Ga on the S site in GaAg4B3S8 (P-1, no. 2) was studied in ML-r²SCAN with HSE06 band edges (remark: further charges may be stable), where its (+/0) defect level above the top of the valence band equals 1.20 eV.
A vacant Si site in kesterite Ag2ZnSiSe4 was studied in ML-r²SCAN with HSE06 band edges (remark: further charges may be stable), where its (+/0) defect level above the top of the valence band equals 0.69 eV.
Within ML-PBE0, substitutional S on the N site in zincblende boron nitride (remark: further charges may be stable) is found to have a (+/0) defect level above the top of the valence band of 5.71 eV.
Within ML-r²SCAN with HSE06 band edges, an O self-interstitial in BaBe2Ru2O7 (Pmn21, no. 31) (remark: further charges may be stable) is found to have a (+/0) defect level above the top of the valence band of 0.65 eV.
O vacancy in KBiTi2O6 (Pma2) was studied in ML-HSE06 (remark: further charges may be stable), where its (+/0) defect level above the top of the valence band equals 3.51 eV.
A vacant O site in La4Zr3O12 (P-1, no. 2) was studied in ML-DD-RSH-CAM (remark: further charges may be stable), where its (+/0) defect level above the top of the valence band equals 5.21 eV.
Substitutional Pd on the Mg site in huntite CaMg3(CO3)4 was studied in ML-r²SCAN with HSE06 band edges (remark: further charges may be stable), where its (+/0) defect level above the top of the valence band equals 1.74 eV.
A S self-interstitial in Cd3BeS4 (P-43m, no. 215) was studied in ML-r²SCAN with HSE06 band edges (remark: further charges may be stable), where its (+/0) defect level above the top of the valence band equals 0.70 eV.
A vacant Zn site in Pr4Zn3C6N18 (Cm, no. 8) was studied in ML-HSE06 (remark: further charges may be stable; 4f levels left out), where its (+/0) defect level above the top of the valence band equals 0.81 eV.
H at an interstitial site in Na2GeO3 (sodium metagermanate) (P2/m, no. 10) was studied in ML-r²SCAN with HSE06 band edges (remark: further charges may be stable), where its (+/0) defect level above the top of the valence band equals 3.80 eV.
Substitutional F on the O site in ZnO2 (zinc dioxide) (P-3m1, no. 164) was studied in ML-HSE06 (remark: further charges may be stable), where its (+/0) defect level above the top of the valence band equals 0.53 eV.
Within ML-HSE06, H at an interstitial site in CuGa2AsSe2 (I-4m2, no. 119) (remark: further charges may be stable) is found to have a (+/0) defect level above the top of the valence band of 0.83 eV.
Substitutional F on the O site in Ba2ScTaO6 (Fm-3m, no. 225) was studied in ML-r²SCAN with HSE06 band edges (remark: further charges may be stable), where its (+/0) defect level above the top of the valence band equals 4.58 eV.
Within ML-r²SCAN with HSE06 band edges, V on Y's site in Y3CuSiSe7 (P63) (remark: further charges may be stable) is found to have a (+/0) defect level above the top of the valence band of 0.24 eV.
Within ML-r²SCAN+rVV10 with HSE06 band edges, Nd on Cd's site in MgCd3Se4 (P-43m) (remark: further charges may be stable; 4f levels left out) is found to have a (+/0) defect level above the top of the valence band of 2.04 eV.
An Al self-interstitial in InAl2Sb3 (Cc, no. 9) was studied in ML-r²SCAN+rVV10 with HSE06 band edges (remark: further charges may be stable), where its (+/0) defect level above the top of the valence band equals 1.59 eV.